Estimated by a model fitted to DFT

Compound  Method  Remark  Work of separation [J m-2]
Pt(111) [Fm-3m] on top of BeO(0001)A [P63mc]  surrogate r2SCAN+rVV10  this method failed a lab check: work of separation  1.32